# A fitted model's guesses for materials that may not exist

Formula  Space group  Functional  Hole effective mass [m_e]
Cl8 Cs1 H2 Ta1  P1̄, no. 2  ML-r²SCAN+rVV10  6.1